A machine-learned model estimated all of the following values to approximate the stated functional; they are not calculations or measurements. Some random noise has been added.

When C at a site normally held by Ge placed at the Be-on-Ge(111) interface (remark: an idealized interface) is treated with estimated r2SCAN, the energy of segregation (dopant at the optimal interface site minus dopant in the semiconductor) is -0.9 eV.
If you need the relaxed adhesion energy (work per area to split the interface, minimized over which surface keeps the impurity) for the Au(111)/WO3(001) (monoclinic tungsten trioxide structure) stack with 1/4 ML of Mn between the layers (remark: this method failed a lab check: a work of adhesion's change between two substrates), estimated r2SCAN+rVV10 gives 0.85 J/m2.
Density functional theory with estimated r2SCAN puts the segregation energy (energy change on moving the dopant from inside the semiconductor to its most stable interface site) for interstitial Al at an interface site in the Y3Si5 (AlB2 type with ordered vacancies)/SiGe(001) stack (remark: an idealized interface) at -2.1 eV.
Note that the estimated HSE06 binding energy (energy released when two neutral defects form a neutral pair) for the Pt_i defect as a nearest neighbour of the Cr_i defect in Sc2O3 is 1.4 eV.
Our estimated HSE06 estimate of the binding energy for the nearest-neighbour pair of the Si_Sb substitutional defect and the Ni interstitial in zinc-blende GaSb (remark: all defects neutral) is about 0.6 eV.
Checked the estimated r2SCAN segregation energy per dopant atom for an interface between Yb and Si(001) containing the H interstitial (remark: an idealized interface) and got about -1.34 eV.
The value we adopt for the estimated r2SCAN relaxed separation work (lower of the values for leaving the impurity on the film or on the substrate) of the Mo(110)/Fe2P-type Pd2Si(10-11) interface after the addition of Mg at an areal density of 9.4 nm^-2 (remark: not checked against measurements) is 2.3 J/m2.
If estimated r2SCAN is used for a single N interstitial at the interface of SiGe(110) with an overlayer of Cd (remark: an idealized interface), the resulting segregation energy (dopant energy at the best interface site minus that inside the semiconductor) is -1.55 eV.
System: the Se-on-O substitution adjacent to a single Se atom replacing O in quartz-type GeO2; functional: estimated HSE06; neutral-pair binding energy (positive when the pair is more stable than its separate neutral parts): -0.62 eV.
